Calculated results with some random noise added

| Formula | System | Functional | Result |
|---|---|---|---|
| cubic gallium monoarsenide | pair made of a substitutional Se impurity at the As site and a Ga-on-As antisite | approximate HSE06 | charge-state transition level (0/-) referenced to the VBM 0.69 eV |
| 2H-aluminium nitride | pair made of a substitutional Sc impurity at the Al site and a substitutional Be impurity at the Al site | approximate HSE06 | pair binding energy (Be_Al⁻ + Sc_Al⁰ -> (Be_Al–Sc_Al)⁻, isolated defects minus complex) -0.03 eV |